ML-r²SCAN with HSE06 band edges predicts that O on P's site in AlGeP [P3m1] (in the growth that favours it most) (remark: further charges may be stable) has a formation energy with the Fermi level at midgap of 2.47 eV.

ML-DFT-r2SCAN predicts that Al<sub>3</sub>Ir<sub>3</sub>SiB<sub>2</sub>(21-31) surface [#189] has a surface energy σ of 1.51 J/m^2.

ML-DFT-r2SCAN predicts that ScRh3 on Ge(110) has a γ<sub>int</sub> of -0.46 J/m^2.

ML-r²SCAN with HSE06 band edges gives an aluminum substitutional on tin in SrCaSn [#62] (remark: further charges may be stable) an acceptor ionization energy (0/-1) of 0.32 eV.

ML-DFT-r2SCAN predicts that YRh<sub>6</sub>Ga<sub>4</sub> [#187] has a bare plasma frequency ω<sub>pl</sub> of 3.39 eV.

ML-DFT-r2SCAN gives amorphous Si45Al42La13 oxide (remark: a learned potential made the glass) an estimated electronic gap counting tail states of 4.28 eV.

ML-DFT (LDA) predicts that RaLaScZrO6 [P-1] (remark: without LO-TO splitting) has an ω<sub>max</sub>(Γ) of 735 cm-1.

ML-DFT-r2SCAN predicts that CaCd<sub>5</sub>V<sub>2</sub>O<sub>12</sub> [#11] has an estimated bandgap energy of 1.70 eV.

ML-r²SCAN+rVV10 gives VN(100) on cubic ZnS(100) (remark: this method failed a lab check) a work per unit area to separate the interface into two free surfaces of 0.90 J/m^2.

ML-DFT-r2SCAN predicts that a dilute Zn solute in Mn (elemental manganese) [#225] has a solution enthalpy referenced to the pure solute element of -0.20 eV.

ML-r²SCAN with HSE06 band edges gives a silicon substitutional on phosphorus in SrGe<sub>2</sub>P<sub>2</sub> [#105] (remark: further charges may be stable) an acceptor ionization energy (0/-1) of 0.36 eV.

ML-r²SCAN+rVV10 with HSE06 band edges gives a potassium substitutional on barium in CdBaTe<sub>2</sub> [#7] (remark: further charges may be stable) an acceptor ionization energy (0/-1) of 0.16 eV.

ML-r²SCAN with hybrid band edges gives the interface between amorphous Ta<sub>2</sub>Hf<sub>2</sub>O<sub>9</sub> and 4H-SiC (remark: a learned potential made the glass; this method failed a lab check) a conduction band offset (Ta<sub>2</sub>Hf<sub>2</sub>O<sub>9</sub> relative to 4H-SiC) of 0.52 eV.

ML-DFT-r2SCAN gives amorphous Ge<sub>30</sub>As<sub>23</sub>S<sub>47</sub> (at.%) (remark: a learned potential made the glass) an ε<sub>s</sub> of 10.8.

ML-r²SCAN+rVV10 predicts that Ag<sub>2</sub>ZnSiTe<sub>4</sub>(010) surface [#7] has an ionization potential (IP) of 5.31 eV.

ML-DFT-r2SCAN gives Cs<sub>7</sub>Sb<sub>3</sub>Pb<sub>3</sub>O<sub>20</sub> [#62] a bulk modulus K of 30.4 GPa.